At the ML-DFT-r2SCAN level, LaMnRuPt2 (space group I-4m2) shows a minimum plasma frequency of 2.29 eV. According to ML-DFT-r2SCAN, MoNi2Si2 (space group P4/mbm) has a minimum plasma frequency of 2.43 eV. According to ML-DFT-r2SCAN, Ti5Se2C3 (space group R-3m) has a minimum plasma frequency of 1.87 eV. According to ML-DFT-r2SCAN, La8Cu9Si16Ni3Rh4 (space group P-4m2) has a minimum plasma frequency of 2.50 eV.